All values below are estimates from a machine-learned model of what the named method would give, not calculations or measurements. Some random noise has been added.

At the estimated r²SCAN+rVV10 level, the relaxed work of adhesion for the Ag(111)/B-type pentoxide-structured Nb₂O₅(111) junction incorporating C impurities at 2.0e14 cm⁻² (remark: this method failed a lab check: a work of adhesion's change between two substrates) is 0.69 J/m2.
Next is substitutional Cr on the Zn site next to substitutional O on the S site in cubic zinc(II) sulfide, where estimated HSE06 puts the binding energy (> 0 is attractive) for neutral defects at 1.3 eV.
The estimated HSE06 prediction for the association energy (neutral pair from neutral constituents, positive = bound) of a missing Hf atom paired with As incorporated on the Zr sublattice in ordered Hf0.5Zr0.5O2 (No. 7, ordered alloy structure) is 4.0 eV.
Question: For Cd(0001)/B-terminated CuAl2-structured Ta₂B(001) with N at a coverage of 3/4 ML between film and substrate (remark: this method has passed no lab check, and failed one on pairs that react), what is the relaxed separation work in estimated r²SCAN+rVV10? Answer: 1.1 J/m2.
